Q: What does ML-r²SCAN give for As in Rh at 550 K?
A: The free energy of segregation to grain boundaries is -0.88 eV.

Q: What does an ML model of the study of adsorption in HSE06 (starting from r2SCAN's structures) give for the (010) surface of GaNb3Si (Pmc21)?
A: The adsorption energy of CO by HSE06 is -2.56 eV.